Estimated by a model fitted to DFT

| Crystal | Symmetry | System | Method | Result |
|---|---|---|---|---|
| Si | - | gold–palladium complex (Au_Si–Pd_Si) | ML-predicted HSE06 | E_b (Au_Si (q = 0) + Pd_Si (q = 0) -> (Au_Si-Pd_Si) (q = 0), isolated defects minus complex) 1.51 eV |
| bixbyite In2O3 | Ia-3 | N on O's site next to Ti on In's site | ML-HSE06 | E_b (neutral defects, isolated defects minus complex) 1.24 eV |
| rutile GeO2 | - | tungsten–hydrogen complex (W_Ge–H_i) | ML-predicted HSE06 | E_b (W_Ge (q = 0) + H_i (q = +1) -> (W_Ge-H_i) (q = +1), isolated defects minus complex) 0.33 eV |
| monoclinic ZrO2 | No. 14 | strontium–lithium complex (Sr_Zr–Li_i) | ML-HSE06 | E_b (neutral defects, isolated defects minus complex) 3.99 eV |
| GaSb | - | hydrogen–oxygen complex (H_i–O_i) | ML-predicted HSE06 | E_b (H_i (q = -1) + O_i (q = 0) -> (H_i-O_i) (q = -1), isolated defects minus complex) 0.27 eV |
| GaN | - | cadmium–nitrogen complex (Cd_Ga–N_i) | ML-HSE06 | E_b (Cd_Ga (q = 0) + N_i (q = +2) -> (Cd_Ga-N_i) (q = +2), isolated defects minus complex) 1.79 eV |
| monoclinic HfZrO4 | No. 7 | gallium–rhenium complex (Ga_Hf–Re_Zr), ordered mixed crystal | ML-estimated HSE06 | E_b (Ga_Hf (q = -1) + Re_Zr (q = +3) -> (Ga_Hf-Re_Zr) (q = +2), isolated defects minus complex) 0.8 eV |
| orthorhombic HfO2 | No. 29 | aluminum–manganese complex (Al_Hf–Mn_i) | ML-estimated HSE06 | E_b (Al_Hf (q = -1) + Mn_i (q = 0) -> (Al_Hf-Mn_i) (q = -1), isolated defects minus complex) 0.63 eV |
| InGaZnO4 | P2/m | Be on Zn's site next to Li on Ga's site, an ordered alloy | ML-predicted HSE06 | E_b (neutral defects, isolated defects minus complex) 0.38 eV |
| 2H-WS2 | P63/mmc | Na on W's site next to Re on W's site | estimated HSE06 | E_b (neutral defects, isolated defects minus complex) 1.93 eV |
| MgO | Fm-3m | Zn on Mg's site next to interstitial Cu | ML-predicted HSE06 | E_b (Zn_Mg (q = +1) + Cu_i (q = +2) -> (Zn_Mg-Cu_i) (q = +3), isolated defects minus complex) -0.25 eV |
| diamond-cubic Ge | Fd-3m | Zn on Ge's site next to a vacancy of Ge | surrogate HSE06 | E_b (neutral defects, isolated defects minus complex) 1.34 eV |
| GaP | - | carbon–yttrium complex (C_P–Y_Ga) | ML-estimated HSE06 | E_b (p-type limit, E_F = E_v, isolated defects minus complex) 0.26 eV |
| InP | - | tin–potassium complex (Sn_In–K_i) | ML-estimated HSE06 | E_b (Sn_In (q = +1) + K_i (q = +1) -> (Sn_In-K_i) (q = +2), isolated defects minus complex) -0.3 eV |
| fluorite CaF2 | - | tellurium–fluorine complex (Te_F–F_i) | estimated HSE06 | E_b (Te_F (q = +4) + F_i (q = 0) -> (Te_F-F_i) (q = +4), isolated defects minus complex) 3.65 eV |
| 2H-MoS2 | No. 194 | carbon–hafnium complex (C_Mo–Hf_Mo) | ML-predicted HSE06 | E_b (C_Mo (q = -1) + Hf_Mo (q = -2) -> (C_Mo-Hf_Mo) (q = -3), isolated defects minus complex) -0.14 eV |
| A-type La2O3 | - | selenium–nitrogen complex (Se_O–N_i) | ML-HSE06 | E_b (Se_O (q = +2) + N_i (q = +2) -> (Se_O-N_i) (q = +4), isolated defects minus complex) 0.14 eV |
| corundum (Al2O3) | - | tantalum–tantalum complex (Ta_Al–Ta_Al) | ML-predicted HSE06 | E_b (Ta_Al (q = 0) + Ta_Al (q = +1) -> (Ta_Al-Ta_Al) (q = +1), isolated defects minus complex) 1.61 eV |
| AlN | - | lutetium–sodium complex (Lu_Al–Na_Al) | ML-HSE06 | E_b (Lu_Al (q = 0) + Na_Al (q = -2) -> (Lu_Al-Na_Al) (q = -2), isolated defects minus complex) 0.05 eV |
| Si2N2O | Cmc21 | Fe on Si's site next to interstitial F | ML-predicted HSE06 | E_b (p-type limit, E_F = E_v, isolated defects minus complex) 0.59 eV |
| diamond (C) | - | aluminum–cadmium complex (Al_C–Cd_C) | surrogate HSE06 | E_b (Al_C (q = 0) + Cd_C (q = +1) -> (Al_C-Cd_C) (q = +1), isolated defects minus complex) 4.37 eV |
| tetragonal SnO | - | sodium–chromium complex (Na_Sn–Cr_i) | ML-predicted HSE06 | E_b (neutral defects, isolated defects minus complex) 1.39 eV |
| cubic Y2O3 | No. 206 | tin–potassium complex (Sn_Y–K_i) | ML-HSE06 | E_b (E_F = E_v + E_g/2, isolated defects minus complex) 0.05 eV |
| rutile SnO2 | No. 136 | lanthanum–nitrogen complex (La_Sn–N_O) | surrogate HSE06 | E_b (La_Sn (q = -1) + N_O (q = +4) -> (La_Sn-N_O) (q = +3), isolated defects minus complex) 2.25 eV |
| wurtzite BeO | P63mc | Sr on Be's site next to Zr on Be's site | surrogate HSE06 | E_b (p-type limit, E_F = E_v, isolated defects minus complex) -0.75 eV |
| tetragonal HfSiO4 | No. 141 | gallium–phosphorus complex (Ga_Si–P_Si) | ML-estimated HSE06 | E_b (Ga_Si (q = -1) + P_Si (q = -3) -> (Ga_Si-P_Si) (q = -4), isolated defects minus complex) -0.67 eV |
| 4H-SiC | No. 186 | antimony–carbon complex (Sb_Si–C_i) | ML-predicted HSE06 | E_b (neutral defects, isolated defects minus complex) 1.08 eV |
| ceria (CeO2) | Fm-3m | Sb on Ce's site next to interstitial H | surrogate HSE06 | E_b (neutral defects, isolated defects minus complex) 1.13 eV |
| hexagonal BN | - | arsenic–carbon complex (As_N–C_B) | ML-HSE06 | E_b (n-type limit, E_F = E_c, isolated defects minus complex) 2.08 eV |
| AlAs | - | fluorine–scandium complex (F_As–Sc_Al) | ML-predicted HSE06 | E_b (F_As (q = -2) + Sc_Al (q = 0) -> (F_As-Sc_Al) (q = -2), isolated defects minus complex) 1.03 eV |
| alpha-quartz SiO2 | - | fluorine–potassium complex (F_O–K_i) | estimated HSE06 | E_b (E_F = E_v + E_g/2, isolated defects minus complex) -0.8 eV |
| beta-Ga2O3 | C2/m | Ta on Ga's site next to interstitial H | ML-HSE06 | E_b (Ta_Ga (q = 0) + H_i (q = +1) -> (Ta_Ga-H_i) (q = +1), isolated defects minus complex) 0.14 eV |